All results below come from a machine-learned surrogate that estimates what the named method would give; none is a calculation or measurement. Some random noise has been added.

Next is interstitial Ag next to interstitial F in zinc-blende InP (F-43m), where ML-HSE06 puts the binding energy (positive if they attract) (between neutral defects) at about 1.2 eV.
With exchange and correlation described by ML-HSE06, the binding energy (positive if they attract) (between neutral defects) for a defect pair of the Cu interstitial and the F interstitial (Cu_{i}–F_{i}) in CuAu-I ordered In0.5Ga0.5As (P-4m2, atomically ordered alloy) is about 0.6 eV.
Property: pairing energy (neutral pair from neutral constituents, positive means attraction); system: the P-Pd pair (P_O–Pd_i) in alpha-Al2O3 (R-3c); ML-HSE06 value: about 5.3 eV.
In the case of As incorporated on the N sublattice paired with Na at an interstitial site (As_N–Na_i) in β-Si3N4 (P63/m, hexagonal), the binding energy of the complex (neutral defects, energy released on pairing) from ML-HSE06 is 0.0 eV.
ML-HSE06 E$_{bind}$ (neutral pair from neutral constituents, positive = bound) for a copper-on-boron substitution complexed with a hydrogen-on-nitrogen substitution in h-boron nitride (P6$_3$/mmc): 5.29 eV.
The binding energy of the complex (neutral defects, positive if bound) for substitutional molybdenum on the aluminum site complexed with a vanadium interstitial defect in alpha-Al2O3 (R-3c, No. 167), according to ML-HSE06, is 3.3 eV.
Here the pairing energy (neutral pair from neutral constituents, positive = bound) for a pair made of a Sb atom occupying an O lattice site and a Se atom occupying an O lattice site in hexagonal La2O3 (P-3m1, No. 164) is given by ML-HSE06 as -0.65 eV.
Note on the complex formed by As substituting for Zn and Se substituting for S in cubic ZnS: binding energy (positive if they attract) (between neutral defects) with ML-HSE06 is about 0.5 eV.
The binding energy (positive if they attract) (between neutral defects) obtained with ML-HSE06 for Br on O's site next to interstitial C in α-quartz SiO2 (P3221) is 1.96 eV.
The ML-HSE06 functional places the association energy for neutral pair from neutral constituents (energy released on pairing) for the (Zr_In–S_i) defect complex in bixbyite In2O3 at 1.7 eV.
The pair binding energy for neutral pair from neutral constituents (positive means attraction) for the zinc–sulfur complex (Zn_Ge–S_i) in α-quartz germanium dioxide, according to ML-HSE06, is 4.4 eV.
